Estimated by a model fitted to DFT

IrSi(101) on LaS(100)
functional: ML-predicted r2SCAN+rVV10
work of interfacial separation: 2.23 J/m2

PdGa(110) on Co₂FeAl(110)
functional: ML-predicted r2SCAN+rVV10
work of interfacial separation: 3.49 J/m2

Fe₃Si(111) on BaSe(100)
functional: ML-predicted r2SCAN+rVV10
remark: this method failed a lab check: work of separation
work of interfacial separation: 1.14 J/m2

hexagonal Co(0001) on La₂O₂S(011̄1)
functional: ML-predicted r2SCAN+rVV10
remark: this method failed a lab check: work of separation
work of interfacial separation: 1.25 J/m2

Cr₅B₃(001) on BaO(100)
functional: ML-predicted r2SCAN+rVV10
remark: this method failed a lab check: work of separation
work of interfacial separation: 1.5 J/m2

YN(100) on Ca₃PN(100)
functional: ML-predicted r2SCAN+rVV10
work of interfacial separation: 0.96 J/m2

CdP₂(100) on La₃TaO₇(100)
functional: ML-predicted r2SCAN+rVV10
work of interfacial separation: 0.86 J/m2

RbI(110) on SrIn₂P₂(0001)
functional: ML-predicted r2SCAN+rVV10
work of interfacial separation: 0.5 J/m2